Machine-learning estimates, not calculations

ML-predicted r2SCAN+rVV10 predicts that a WN(0001)/monoclinic MoTe₂(001) junction has a work of separation of 1.61 J/m².
ML-predicted r2SCAN+rVV10 gives a CrO₂(100)/MgTe(101̄0) junction (remark: this method failed a lab check: work of separation) a work of separation of 0.89 J/m².
ML-predicted r2SCAN+rVV10 predicts that a Pd₇Se₄(100)/Ir₃Si(001) junction has a work of separation of 3.17 J/m².
ML-predicted r2SCAN+rVV10 gives a PtCoO₂(011̄2)/LaSeF(101̄0) junction (remark: this method failed a lab check: work of separation) a work of separation of 0.65 J/m².
ML-predicted r2SCAN+rVV10 gives a TaAs₂(201̄)/ZrRu(100) junction a work of separation of 3.84 J/m².
ML-predicted r2SCAN+rVV10 gives a Ta₂N(0001)/LaPd₃(111) junction a work of separation of 3.88 J/m².
ML-predicted r2SCAN+rVV10 predicts that a CoPt(001)/Ti₃AlC₂(0001) junction has a work of separation of 5.34 J/m².
ML-predicted r2SCAN+rVV10 gives a RbNdS₂(101̄1)/La₂O₂Te(102) junction a work of separation of 0.62 J/m².
ML-predicted r2SCAN+rVV10 predicts that a PtSi(101)/HfTe₅(010) junction has a work of separation of 0.82 J/m².
ML-predicted r2SCAN+rVV10 gives I4/mcm V5Si3(110) on Fm-3m TiN(100) a work of separation of 2.69 J/m².
ML-predicted r2SCAN+rVV10 gives a Pt(110)/Li₃As(101̄0) junction (remark: this method failed a lab check: work of separation) a work of separation of 2.68 J/m².
ML-predicted r2SCAN+rVV10 predicts that R-3c Ga2O3(10-11) on Ia-3 AgSbF6(100) has a work of separation of 0.93 J/m².
ML-predicted r2SCAN+rVV10 gives I41/a SrZnF4(112) on I41/a SrWO4(112) a work of separation of 1.18 J/m².
ML-predicted r2SCAN+rVV10 gives a CuRhO₂(101̄4)/Pr₂O₂Te(101) junction a work of separation of 1.53 J/m².
ML-predicted r2SCAN+rVV10 gives an InGaAs₂(100) [zincblende (110)]/ZnAl₂O₄(110) junction a work of separation of 1.15 J/m².
ML-predicted r2SCAN+rVV10 gives a ScB₁₂(100)/LaCuO₃(011̄2) junction a work of separation of 5.4 J/m².
ML-predicted r2SCAN+rVV10 predicts that a Mg(0001)/Ta₂N(0001) junction has a work of separation of 3.22 J/m².
ML-predicted r2SCAN+rVV10 gives an AgI(100)/CuInTe₂(001) junction a work of separation of 1.23 J/m².
ML-predicted r2SCAN+rVV10 predicts that a V(110)/BaBiO₃(101̄) junction (remark: this method failed a lab check: work of separation) has a work of separation of 4.49 J/m².
ML-predicted r2SCAN+rVV10 gives a Th₂N₂Te(101)/AgInS₂(110) junction a work of separation of 0.94 J/m².
ML-predicted r2SCAN+rVV10 gives P6/mmm YCu5(11-21) on I4/mmm Dy2O2Te(101) (remark: this method failed a lab check: work of separation) a work of separation of 1.58 J/m².
ML-predicted r2SCAN+rVV10 predicts that Pm-3m NbIr3(100) on Pnma NaMgF3(010) (remark: this method failed a lab check: work of separation) has a work of separation of 1.37 J/m².
ML-predicted r2SCAN+rVV10 predicts that a ZrMo₂(110)/SrAg₅(112̄1) junction has a work of separation of 2.61 J/m².
ML-predicted r2SCAN+rVV10 predicts that P-4m2 CdZnTe2(001) [zincblende (100)] on Pna21 ZnCl2(010) has a work of separation of 0.66 J/m².
ML-predicted r2SCAN+rVV10 gives a CrO₂(100)/RuB₂(100) junction a work of separation of 2.63 J/m².
ML-predicted r2SCAN+rVV10 gives a MoSi₂(001)/Rb₂S₅(001) junction (remark: this method failed a lab check: work of separation) a work of separation of 1.1 J/m².
ML-predicted r2SCAN+rVV10 predicts that a MnAs(101̄0)/Li₃Sb(100) junction (remark: this method failed a lab check: work of separation) has a work of separation of 1.02 J/m².
ML-predicted r2SCAN+rVV10 predicts that a Nb₃Au(111)/MnPt(110) junction has a work of separation of 3.7 J/m².
ML-predicted r2SCAN+rVV10 gives the interface between Au(001) and Mo-terminated MoB₂(0001) (remark: this method has passed no lab check, and failed one on pairs that react) a work of separation of 3.85 J/m².
ML-predicted r2SCAN+rVV10 predicts that Pm-3m TaIr3(100) on R32 Ni3S2(01-12) has a work of separation of 4.12 J/m².
ML-predicted r2SCAN+rVV10 gives a CaF₂(111)/Ag₂SiS₃(101̄) junction a work of separation of 0.24 J/m².
ML-predicted r2SCAN+rVV10 predicts that a Ta₃Al₂C(110)/LaCd(110) junction has a work of separation of 2.81 J/m².